- RuIrGa (Fm-3m): ML-DFT-r2SCAN shear modulus 111 GPa
- LaTe on 4H-SiC(0001): ML-r2SCAN with HSE06 band edges (remark: this method failed a lab check) electron barrier 0.88 eV
- CdPtRb2(100) slab (Cmcm): ML-DFT-r2SCAN surface energy 0.18 J/m²
- Ga4RhSm2Ge2(001) slab (I4/mmm): ML-DFT-r2SCAN adsorption energy of F by r2SCAN -2.16 eV